Machine-learning estimates, not calculations

| Formula | Theory | Remark | Interfacial work of separation [J/m2] |
|---|---|---|---|
| cubic Mo3Ga(110) grown on fcc Pt(110) | ML-r²SCAN+rVV10 | - | 6.3 |
| orthorhombic MgB4(100) grown on monoclinic Ba2Bi2O5(10-1) | ML-r²SCAN+rVV10 | - | 1.1 |
| cubic CoSi2(111) grown on β′-TaRu(110) | ML-r²SCAN+rVV10 | - | 4.4 |
| hexagonal Dy(0001) grown on cubic InSb(111)A | ML-r²SCAN+rVV10 | this method failed a lab check: work of separation | 2.1 |
| cubic FeRh(100) grown on perovskite SrBiO3(011) | ML-r²SCAN+rVV10 | this method failed a lab check: work of separation | 3.5 |
| tetragonal TiAlN2(001) [rock salt (100)] grown on cubic LaZn(100) | ML-r²SCAN+rVV10 | - | 2.1 |
| WC-type MoP(10-11) grown on marcasite-type CuSe2(001) | ML-r²SCAN+rVV10 | - | 2.3 |
| I4/mmm In(101) on Pm-3m Ti3AlN(110) | ML-r²SCAN+rVV10 | - | 2.8 |
| I4/mcm Zr2Ni(110) on P-31c Ti6O(10-10) | ML-r²SCAN+rVV10 | - | 4.2 |
| Fm-3m Au(110) on Im-3m Ra(110) | ML-r²SCAN+rVV10 | - | 2.4 |
| Fm-3m Xe(100) on P63mc AlN(10-10) | ML-r²SCAN+rVV10 | - | 0.2 |
| orthorhombic NiGe(101) grown on hexagonal NiSb(0001) | ML-r²SCAN+rVV10 | - | 3.2 |
| Cmc21 SrBi2Ta2O9(100) on P-3m1 AgScSe2(10-10) | ML-r²SCAN+rVV10 | - | 1 |
| P63/mcm Zr5Al3C(10-10) on Fm-3m Al(100) | ML-r²SCAN+rVV10 | - | 3.2 |
| tetragonal HfO2(101) grown on rhombohedral MgPdF6(0001) | ML-r²SCAN+rVV10 | - | 0.8 |
| tetragonal Zr3Si(100) grown on cubic ZnS(110) | ML-r²SCAN+rVV10 | this method failed a lab check: work of separation | 2.4 |